Estimated by a model fitted to DFT

According to ML-estimated HSE06, C on O's site next to Cu on Al's site in α-Al2O3 (remark: shallow levels aren't counted) has a thermodynamic charge transition level (-3/-4) from the valence band of 5.64 eV.
According to surrogate HSE06, a complex of a Hf vacancy and a K_i interstitial in Hf0.5Zr0.5O2 in hafnia's polar orthorhombic form, with Hf and Zr in alternate (001) planes has a binding energy at E_F = the conduction band's bottom of 2.2 eV.
According to ML-predicted HSE06, an extra H atom between lattice sites in the first coordination shell of an interstitial Ni atom in HfO2 (Pca21) (remark: shallow levels aren't counted) has a ε(+3/+2) referenced to the valence band edge of 2.26 eV.
At the ML-estimated HSE06 level, S(i), q = 0 in ZnTe (zinc-blende) shows a hopping barrier for long-range diffusion of 0.64 eV.
According to ML-estimated HSE06, a vanadium interstitial defect adjacent to an O interstitial in hexagonal lanthanum oxide (remark: shallow levels aren't counted) has a (+1/+3) CTL above the VBM of 1.72 eV.
According to ML-HSE06, a vacant Ga site and the Be interstitial side by side in β-Ga2O3 has a binding energy (positive if they attract) (v_Ga(-2) + Be_i(+2) → v_Ga–Be_i(0)) of 3.87 eV.
At the surrogate HSE06 level, Pt in place of one Ge atom paired with a F interstitial in germanium (remark: shallow levels aren't counted) shows a transition level above valence band (+1/0) of 0.05 eV.
According to surrogate HSE06, As on interstitial sites with charge +3 in CaF2 (fluorite-type) has a long-range migration barrier of 1.93 eV.
At the ML-HSE06 level, Ga on As's site next to P on Ga's site in cubic GaAs shows an association energy for Ga_As(-1) + P_Ga(+2) → Ga_As–P_Ga(+1) of 1.56 eV.
According to estimated r2SCAN, interstitial Au, q = +1 in cuprite Cu2O has a migration barrier of 0.53 eV.
According to ML-predicted HSE06, an extra, interstitial Cr atom beside a Be_i interstitial in wurtzite ZnO has a binding energy with pair and constituents neutral of 0.53 eV.
At the surrogate HSE06 level, the C_O-Cu_Si pair in Si2N2O (Cmc21) (remark: shallow levels aren't counted) shows a E(-2/-3) − E_VBM of 4.53 eV.